{"formula": "orthorhombic La2NiBi", "sg": "Pnma, no. 62", "case": "Bi–Ni antisite pair, charge: 0", "xc": "ML-r2SCAN+rVV10", "formation energy of a close antisite pair [eV]": 2.43}
{"formula": "tetragonal Zr9S2", "sg": "I41/amd, no. 141", "case": "S–Zr antisite pair, charge: 0", "xc": "ML-DFT (r2SCAN)", "formation energy of a close antisite pair [eV]": 2.35}
{"formula": "orthorhombic Ba3Ca3Hf4O14", "sg": "Cmc21, no. 36", "case": "Hf–Ca antisite pair, charge: 0", "xc": "ML-r2SCAN+rVV10", "formation energy of a close antisite pair [eV]": 1.10}
{"formula": "orthorhombic Y2GeO5", "sg": "Pnma, no. 62", "case": "Y–Ge antisite pair, charge: 0", "xc": "ML-DFT (r2SCAN)", "formation energy of a close antisite pair [eV]": 3.52}
{"formula": "monoclinic Na3F8", "sg": "P21/c, no. 14", "case": "Na–F antisite pair, charge: 0", "xc": "ML-r2SCAN+rVV10", "formation energy of a close antisite pair [eV]": 1.19}
{"formula": "monoclinic Tl2ZrSe3", "sg": "P21/m, no. 11", "case": "Zr–Se antisite pair, charge: 0", "xc": "ML-DFT (r2SCAN)", "formation energy of a close antisite pair [eV]": 6.32}
{"formula": "tetragonal LiZrIn2Pd2Au2", "sg": "P4/nmm, no. 129", "case": "In–Li antisite pair, charge: 0", "xc": "ML-DFT (r2SCAN)", "formation energy of a close antisite pair [eV]": 0.55}
{"formula": "monoclinic FeNbO4", "sg": "C2/c, no. 15", "case": "Fe–Nb antisite pair, charge: 0", "xc": "ML-DFT (r2SCAN)", "formation energy of a close antisite pair [eV]": 1.21}
{"formula": "orthorhombic ErNiSn", "sg": "Pnma, no. 62", "case": "Ni–Sn antisite pair, charge: 0", "xc": "ML-DFT (r2SCAN)", "formation energy of a close antisite pair [eV]": 2.07}
{"formula": "orthorhombic Pd2PtBi", "sg": "Pmma, no. 51", "case": "Bi–Pt antisite pair, charge: 0", "xc": "ML-DFT (r2SCAN)", "formation energy of a close antisite pair [eV]": 1.34}
{"formula": "hexagonal PrNiZn", "sg": "P-62m, no. 189", "case": "Ni–Zn antisite pair, charge: 0", "xc": "ML-DFT (r2SCAN)", "formation energy of a close antisite pair [eV]": 0.63}
{"formula": "rhombohedral SiNi2Mo2C2", "sg": "R-3m, no. 166", "case": "C–Ni antisite pair, charge: 0", "xc": "ML-DFT (r2SCAN)", "formation energy of a close antisite pair [eV]": 3.36}
{"formula": "orthorhombic Y6WO12", "sg": "Pbam, no. 55", "case": "W–Y antisite pair, charge: 0", "xc": "ML-DFT (r2SCAN)", "formation energy of a close antisite pair [eV]": 2.18}
{"formula": "orthorhombic YCo2Si", "sg": "Pnma, no. 62", "case": "Co–Si antisite pair, charge: 0", "xc": "ML-DFT (r2SCAN)", "formation energy of a close antisite pair [eV]": 1.38}
{"formula": "orthorhombic Sm3DyNd4", "sg": "Pmn21, no. 31", "case": "Dy–Sm antisite pair, charge: 0", "xc": "ML-DFT (r2SCAN)", "formation energy of a close antisite pair [eV]": -0.10}
{"formula": "cubic Cs9AsTe3", "sg": "Pm-3m, no. 221", "case": "As–Cs antisite pair, charge: 0", "xc": "ML-r2SCAN+rVV10", "formation energy of a close antisite pair [eV]": 2.60}
{"formula": "rhombohedral ZnMnSeS", "sg": "R3m, no. 160", "case": "Mn–S antisite pair, charge: 0", "xc": "ML-r2SCAN+rVV10", "formation energy of a close antisite pair [eV]": 7.04}
{"formula": "AgGe2S4", "sg": "Fd-3m", "case": "Ag and Ge on each other's sites, charge: 0", "xc": "ML-DFT (r2SCAN)", "formation energy of a close antisite pair [eV]": 0.46}
{"formula": "Mg3Cu8Ga", "sg": "R3m", "case": "Cu and Ga on each other's sites, charge: 0", "xc": "ML-DFT (r2SCAN)", "formation energy of a close antisite pair [eV]": 0.12}
{"formula": "tetragonal MgHfMoO6", "sg": "P42nm, no. 102", "case": "Hf–Mg antisite pair, charge: 0", "xc": "ML-r2SCAN+U", "formation energy of a close antisite pair [eV]": 0.35}
{"formula": "Nd4PmIn3S8", "sg": "R-3m", "case": "Pm and In on each other's sites, charge: 0", "xc": "ML-r2SCAN+rVV10", "formation energy of a close antisite pair [eV]": 0.37}
{"formula": "trigonal Al2TeO6", "sg": "P321, no. 150", "case": "Al–Te antisite pair, charge: 0", "xc": "ML-DFT (r2SCAN)", "formation energy of a close antisite pair [eV]": 2.99}
{"formula": "tetragonal La2MnRh3Sn4", "sg": "P-4m2, no. 115", "case": "Mn–Rh antisite pair, charge: 0", "xc": "ML-DFT (r2SCAN)", "formation energy of a close antisite pair [eV]": 0.22}
{"formula": "monoclinic Ba2SnO4", "sg": "Pm, no. 6", "case": "Ba–Sn antisite pair, charge: 0", "xc": "ML-DFT (r2SCAN)", "formation energy of a close antisite pair [eV]": 4.48}
{"formula": "hexagonal CaAlIr", "sg": "P-6m2, no. 187", "case": "Al–Ir antisite pair, charge: 0", "xc": "ML-DFT (r2SCAN)", "formation energy of a close antisite pair [eV]": 1.36}
{"formula": "Bi2Se2O", "sg": "R-3m", "case": "O and Se on each other's sites, charge: 0", "xc": "ML-r2SCAN+rVV10", "formation energy of a close antisite pair [eV]": 2.03}
{"formula": "Mg3NCl3", "sg": "Pm-3m", "case": "Cl and N on each other's sites, charge: 0", "xc": "ML-DFT (r2SCAN)", "formation energy of a close antisite pair [eV]": 3.75}
{"formula": "tetragonal PaPt8", "sg": "I4/mmm, no. 139", "case": "Pt–Pa antisite pair, charge: 0", "xc": "ML-DFT (r2SCAN)", "formation energy of a close antisite pair [eV]": 2.52}
{"formula": "tetragonal AlPdRhSn2", "sg": "P4/nmm, no. 129", "case": "Pd–Rh antisite pair, charge: 0", "xc": "ML-DFT (r2SCAN)", "formation energy of a close antisite pair [eV]": 0.28}
{"formula": "LuCo3B2", "sg": "P6/mmm", "case": "Lu and B on each other's sites, charge: 0", "xc": "ML-DFT (r2SCAN)", "formation energy of a close antisite pair [eV]": 6.29}
{"formula": "BaHgS2", "sg": "I4/mcm", "case": "Ba and S on each other's sites, charge: 0", "xc": "ML-r2SCAN+rVV10", "formation energy of a close antisite pair [eV]": 5.43}
{"formula": "tetragonal Mn2ScO4", "sg": "I41/a, no. 88", "case": "Mn–Sc antisite pair, charge: 0", "xc": "ML-DFT (r2SCAN)", "formation energy of a close antisite pair [eV]": 0.88}